Estimates, from a fitted model

# ML-estimated direct band gap [eV]; ML-estimated volume per atom [Å³ per atom]; ML-estimated Vickers hardness [HV]; ML-estimated modulus of elasticity [GPa]
Sn0.99In0.01S, 1.3 24.5 67 49.7
Ca0.0564Cu1.8236Mn0.74Fe0.38BO5, 1.6 10.31 802 124
CaTi2O5, 4.3 12.05 690 183
Yb2MnS4, 1.6 23.3 291 67
B12Ca, 1.3 8.21 4056 404
Na4VSe4, 1.8 26.0 135 22.0
BaHgGeS4, 3.1 26.3 180 43.3
Ni4O3, 2.3 9.78 526 171